{"formula": "LiPuFe3As9O21", "sg": "P21/c", "xc": "ML-r2SCAN+U", "shear modulus [GPa]": 25.4}
{"formula": "La5In2As", "sg": "I4/mcm", "xc": "ML-r2SCAN", "predicted band gap [eV]": 0.00}
{"formula": "Cr(110)/fluorite-type CaF2(111)", "xc": "ML-r2SCAN+rVV10 with HSE06 band edges", "electron barrier [eV]": 3.03}
{"formula": "Gd3NbO7", "sg": "P212121", "xc": "ML-r2SCAN", "formation energy [eV per atom]": -3.57}
{"formula": "amorphous Si53Ta29La18 oxide", "xc": "an ML model of a learned potential", "density [g/cm³]": 4.53}
{"formula": "interface of Si0.71875Ge0.28125 with Sn (substrate: Si0.625Ge0.375(001))", "xc": "ML-HSE06 + SOC", "remark": "this method failed a lab check", "electron barrier from the first layer into the second [eV]": 0.18}
{"formula": "monolayer MoSSe (Se side down) on Au(100)", "xc": "ML-r2SCAN+rVV10", "unrelaxed work of separation [J/m²]": 0.73}
{"formula": "Be5Si3Sn2As10", "sg": "P21/c", "case": "Si self-interstitial, at the defect's most favorable μ limit", "xc": "ML-r2SCAN with HSE06 band edges", "remark": "further charges may be stable", "formation energy with Fermi level in mid gap [eV]": 3.71}
{"formula": "PrAuSb2", "sg": "P4/nmm", "xc": "ML-r2SCAN+rVV10", "shear modulus [GPa]": 32.8}
{"formula": "Fm-3m Al(110) on Pnma GaO2H(100)", "xc": "ML-r2SCAN+rVV10 with HSE06 band edges", "remark": "this method failed a lab check", "electron barrier [eV]": 0.44}
{"formula": "Y3Zr2C4", "sg": "C2/m", "xc": "ML-PBEsol", "resistivity at 300 K [μΩ cm]": 57}
{"formula": "CaLa4Cu10", "sg": "R-3m", "xc": "ML-r2SCAN", "predicted band gap [eV]": 0.00}
{"formula": "As2O5", "sg": "Fdd2", "xc": "ML-r2SCAN", "hole mass [m_e]": 8.3}
{"formula": "amorphous Sb20Si14Se59S7", "xc": "ML-HSE06", "remark": "a learned potential made the glass", "predicted gap without tail states [eV]": 2.32}
{"formula": "Y12Co6Te", "sg": "Im-3", "xc": "ML-r2SCAN", "formation energy [eV per atom]": -0.22}
{"formula": "Nb6Zn3Si2TcRh4", "sg": "Cm", "xc": "ML-r2SCAN", "predicted band gap [eV]": 0.00}
{"formula": "ordered Na0.25Li2.75P", "sg": "P3m1", "xc": "ML-r2SCAN+rVV10, quasi-harmonic to first order", "mean linear thermal expansion at 300 K by r2SCAN [10⁻⁶/K]": 26.2}
{"formula": "Tb5Fe3Co2Sb2", "sg": "I-4m2", "xc": "ML-r2SCAN", "plasma frequency [eV]": 1.54}
{"formula": "a-Si14.6Mg11.8Sc7.5La5.5O60.6", "xc": "an ML model of a learned potential", "density [g/cm³]": 3.56}
{"formula": "a-IGZO (Zn:Ga:In = 52:43:5)", "xc": "ML-r2SCAN", "remark": "a learned potential made the glass", "static dielectric constant": 12.3}
{"formula": "LaAuI2", "sg": "C2/m", "xc": "ML-r2SCAN+rVV10", "hole mass [m_e]": 1.11}
{"formula": "Mn3Fe3Ag5AsP6", "sg": "Pmc21", "xc": "ML-revTPSS", "formation energy [eV per atom]": -0.25}
{"formula": "bcc Nb", "case": "dilute Hf impurity", "xc": "ML-r2SCAN", "heat of solution from its element [eV]": 0.28}
{"formula": "TeS2", "sg": "P-3m1", "xc": "ML-r2SCAN+rVV10", "bulk modulus [GPa]": 32.4}
{"formula": "In0.75Al0.25As/In0.5625Al0.1875Ga0.25As0.8125Sb0.1875 on InP(001)", "xc": "ML-HSE06 + SOC", "remark": "this method failed a lab check", "electron barrier from the first layer into the second [eV]": 0.02}
{"formula": "interface of Hg0.3125Cd0.6875S with Hg0.6875Mg0.3125S (substrate: InP(001))", "xc": "ML-HSE06 + SOC", "remark": "this method failed a lab check", "electron barrier from the first layer into the second [eV]": -0.09}
{"formula": "Zr3Ta3Al7Cu", "sg": "I-42m", "case": "single Cu ↔ Ta site swap, charge: 0", "xc": "ML-r2SCAN", "energy to exchange two nearby atoms [eV]": 0.99}
{"formula": "CdGa8As9P", "sg": "P-1", "case": "Ga migration by the interstitial mechanism, charge: 2, path: the easiest", "xc": "ML-r2SCAN on a learned potential's paths", "migration barrier [eV]": 0.68}
{"formula": "BaSiS3", "sg": "C2/c", "case": "Sb replacing S", "xc": "ML-r2SCAN+rVV10 with HSE06 band edges", "remark": "further charges may be stable", "transition level above valence band (+1/0) [eV]": 1.49}
{"formula": "Na(C2HO4)(C2H2O4)·2H2O", "sg": "P-1", "xc": "ML-r2SCAN+rVV10", "hole mass [m_e]": 9.9}
{"formula": "Sr3P2", "sg": "I-42d", "case": "Se replacing P", "xc": "an ML model of the study of a defect (r2SCAN+rVV10, against HSE06's band edges)", "remark": "further charges may be stable", "defect's formation energy in mid-gap, under the growth that favours it [eV]": 0.08}
{"formula": "Bi2GeO5", "sg": "Cmc21", "case": "N replacing O", "xc": "ML-r2SCAN with HSE06 band edges", "remark": "further charges may be stable", "transition level above valence band (0/-1) [eV]": 1.24}